Learned estimates of DFT results for real and hypothetical materials (not simulated directly)

At the ML-DFT (r2SCAN) level, Y₂ScAl in Imm2, orthorhombic shows a plasma energy of 2.87 eV.
According to ML-DFT (r2SCAN), Fe₃CoAs₂P₂ in P4mm, tetragonal has a plasma energy of 2.82 eV.